Estimates, from a fitted model

For each compound: ML-estimated bandgap [eV]; ML-estimated volume per atom V₀ [Å³]
CaTl3Cl5 is 3.87 30.0
Na4Mg(SbS3)2 is 2.38 23.2
Rb2PtI3WCl9 is 1.53 31.3
SrNa2GeSe4 is 2.72 26.2
Eu2ZnSi2S6O is 2.60 21.9
ZnGe0.94Si0.06O3 is 4.67 10.51
Ca2ReAlO5 is 1.00 11.91
LiSi0.8Ge1.2N3 is 4.69 10.45